# Surrogate-model predictions for known or invented materials

[ML-r²SCAN] Sr2Nb2In (C2/c, no. 15): electronic density of states at the Fermi level N(EF) = 0.637 per eV per atom
[ML-r²SCAN] BePd3Ge (C2/m): electronic density of states at the Fermi level N(EF) = 0.307 per eV per atom
[ML-r²SCAN] Mg6Si5 (P6_3/mmc, no. 194): electronic density of states at the Fermi level N(EF) = 0.247 per eV per atom
[ML-r²SCAN] SrPt3Ir2 (P6/mmm, no. 191): electronic density of states at the Fermi level N(EF) = 0.84 per eV per atom